VTi2N3 (space group Immm) by ML-r2SCAN meta-GGA -> shear modulus 192 GPa
In0.0625Al0.375Ga0.5625As/InxGa1−xAs (x = 0.375) heterojunction, strained to GaAs (001) by ML-HSE06 + SOC (remark: this method failed a lab check) -> band offset VBM(In0.0625Al0.375Ga0.5625As) − VBM(In0.375Ga0.625As) -0.3 eV
Ba in Ru at 550 K by ML-r2SCAN meta-GGA -> grain boundary segregation free energy -1.9 eV
Os2RbO6 (space group Fd-3m) by ML-r2SCAN meta-GGA -> E_form -1.3 eV/atom
a-ZnO–SnO2–WO3–Ga2O3 (71.1 mol% ZnO, 14.4 mol% SnO2, 11.3 mol% WO3, 3.1 mol% Ga2O3) by ML-r2SCAN with HSE06's shift (remark: a learned potential made the glass; this method failed a lab check) -> estimated Tauc gap 3.1 eV
P5W3O20 (space group P1) by ML-r2SCAN+U (remark: without LO-TO splitting) -> highest phonon wavenumber at q = 0 (without LO–TO splitting) 1286 1/cm
GeTe3Mo4Ru2Pb (space group Cm) by ML-r2SCAN+rVV10 -> bulk modulus B0 86 GPa
Nb5N4 (space group I4/mmm) by ML-DFT (PBEsol) -> intrinsic resistivity at 300 K 37 uOhm cm